Every entry in this file is a machine-learned estimate of what the listed functional would return, not a calculated or measured result. Some random noise has been added.

Going by ML-predicted hybrid DFT (HSE06), the binding energy of the complex for neutral defects (> 0 is attractive) for Mg on B's site next to interstitial Cu in cubic BAs (F-43m) should be about 2.59 eV.
The predicted interface segregation energy (lowest-energy interface site minus semiconductor bulk site) for nitrogen at an interstitial site at the boundary between SiGe(001) and a film of V$_3$B$_2$ (remark: an idealized interface), using ML-predicted DFT (r2SCAN), is -1.8 eV.
System: the W_i–Cl_i complex in c-boron nitride; functional: ML-predicted hybrid DFT (HSE06); binding energy (positive if they attract) (between neutral defects): 4.51 eV.
Note that the ML-predicted hybrid DFT (HSE06) Eb for neutral pair from neutral constituents (positive = bound) for Mo at a substitutional site complexed with the Au interstitial (Mo_Ge–Au_i) in Ge is about 1.16 eV.
This section concerns a vacancy with two Zn and one Te on neighbouring lattice sites in Ge, whose vacancy-dopant cluster binding energy (amount by which the neutral cluster lies below all its isolated neutral parts) in ML-predicted hybrid DFT (HSE06) is about 4.6 eV.
Question: For a layer of Au(111) on a substrate of RuO$_2$(100) with an amount of hydrogen equivalent to 0.69 ML sandwiched between them (remark: this method has passed no lab check, and failed one on pairs that react), what is the relaxed work of separation in ML-predicted r²SCAN+rVV10? Answer: 0.29 J/m2.
With exchange and correlation described by ML-predicted DFT (r2SCAN), the segregation energy (minimum dopant energy over interface sites minus its energy within the semiconductor) for the Zn/SiGe(110) interface with one iron atom in an interstitial position (remark: an idealized interface) is -1.9 eV.
In ML-predicted DFT (r2SCAN), the relaxed work of adhesion associated with Cu(001) bonded to TiC(110) with an amount of magnesium equivalent to 0.50 ML in between (remark: not checked against measurements) is about 2.0 J/m2.
For the relaxed separation energy per unit area for Au(111) in contact with MoN-terminated MoN(11$\bar{2}$0) across an interface containing 7.2 atoms/nm² of magnesium (remark: not checked against measurements), the ML-predicted DFT (r2SCAN) value is 2.2 J/m2.
In this work, the pairing energy (positive means attraction) for neutral pair from neutral constituents for the iron–manganese complex (Fe_i–Mn_Cd) in zinc-blende cadmium telluride (F-43m) at the ML-predicted hybrid DFT (HSE06) level is 2.1 eV.
Within the ML-predicted r²SCAN+rVV10 approximation, the relaxed work of adhesion for Pb(001) on WO$_2$(111) with magnesium at 7.3 atoms per nm² trapped beneath the film (remark: this method has passed no lab check, and failed one on pairs that react) takes the value about 1.1 J/m2.
Q: What is the ML-predicted DFT (r2SCAN) segregation energy per dopant atom for one lithium atom in an interstitial position at the boundary between SiGe(001) and a film of a-Dy$_{0.9}$Si$_{0.1}$O$_{1.55}$ (remark: an idealized interface; a learned potential made the glass)? A: -2.5 eV.
